Output of a DFT surrogate for materials that may not exist (not calculations).

Crystal & Symmetry & System & Theory & Formation enthalpy [eV] \\
\hline
TlRhS$_2$O$_8$ & #12 & point defect $\mathrm{V_{S}}^{0}$, under sulfur-rich conditions & ML-r2SCAN & 7.0 \\
Mg$_3$In$_{15}$As$_2$Pd$_4$Se$_{26}$ & #119 & point defect $\mathrm{V_{In}}^{0}$, under indium-rich conditions & ML-r2SCAN+rVV10 & 1.5 \\
PS$_2$ & #92 & point defect $\mathrm{V_{S}}^{0}$, under sulfur-rich conditions & ML-r2SCAN+rVV10 & 0.7 \\
ordered ZnHf$_{0.5}$Ti$_{0.5}$O$_3$ & #99 & point defect $\mathrm{V_{O}}^{0}$, under oxygen-rich conditions & ML-r2SCAN+U & 4.9 \\